Y3ScO6 (R-3), Si on Sc's site / ML-r2SCAN with HSE06 band edges (remark: further charges may be stable) / acceptor level (0/-1) above Ev 5.46 eV
Ba1 Pd1 Si2 Zr1(1 1 2) surface (I4mm, No. 107) / ML-RPBE / DFT (RPBE) adsorption energy for N* -1.09 eV